# Approximate values from a learned model (not simulated directly)

With an ML model of a dielectric-dependent hybrid+SOC, we obtain for a Sr₀.₅Pb₀.₅SnO₃/LaAl₀.₅Y₀.₅O₃ heterostructure, strained to Ba₀.₅Pb₀.₅Zr₀.₅Ti₀.₅O₃ (001) (remark: this method failed a lab check) an electron barrier from the first layer into the second of 2.99 eV. With ML-r²SCAN, we obtain for the CoTa–a-ZrO₂ interface, with 4.5 O/nm² at the interface (remark: a learned potential made the glass; this method failed a lab check) an effective work function of 4.12 eV. With ML-HSE06, we obtain for interstitial H in AgCu3O2 (R-3m) (remark: further charges may be stable) a transition level above valence band (0/-1) of 1.76 eV. With ML-r²SCAN, we obtain for the (10-11) facet of GaTi₄N₃ (P6₃/mmc, #194) a surface energy of 2.12 J/m². With ML-r2SCAN+rVV10, we obtain for the (011) surface of POAg9 (P21/c) a surface energy of 1.08 J/m². With ML-r2SCAN+rVV10 with HSE06 band edges, we obtain for a fluorine-for-sulfur substitution in TiS₂ (R-3m, #166) (remark: further charges may be stable) a transition level above valence band (+1/0) of 0.61 eV. With ML-r²SCAN, we obtain for the (011) facet of HfB₄O₈ (Pnma, #62) an ionization potential of 7.71 eV. With ML-r²SCAN, we obtain for copper in rhodium at 850 K a free energy of segregation to grain boundaries of -0.24 eV. Calculations on Si on Ga's site in GaAl3As4 (P-43m) with ML-r2SCAN with HSE06 band edges (remark: further charges may be stable) yield a transition level above valence band (+1/0) of 1.89 eV. Calculations on IrO₂(100) covered by Ru(0001) with ML-r2SCAN+rVV10 (remark: this method failed a lab check) yield a work of separation of 3.44 J/m². With ML-r2SCAN+D3, we obtain for glassy SiSeS (atomic ratio Si:Se:S = 4:35:61) (remark: a learned potential made the glass) an estimated gap without tail states of 2.13 eV. Calculations on the (010) facet of Ca₂Ta₂O₇ (Cmc2₁, #36) (from the bulk band edges) with ML-HSE06 yield an ionization potential of 7.72 eV. With ML-HSE06, on the structure from r2SCAN+U, we obtain for YFe₂NbO₆ (R3, #146) an electronic permittivity of 4.74. Calculations on Ra₂DyOsO₆ (Fm-3m, #225) with ML-HSE06 (remark: 4f levels left out) yield an estimated band gap of 1.98 eV. Calculations on Sr4Li4U2ZnS11 (P-1) with ML-r²SCAN (remark: without LO-TO splitting) yield a top optical phonon of 399 cm⁻¹. Calculations on non-crystalline Sb-S-Si (37 at.% S and 6 at.% Si, balance Sb) with ML-r2SCAN+rVV10 (remark: a learned potential made the glass) yield a density of 4.66 g/cm³.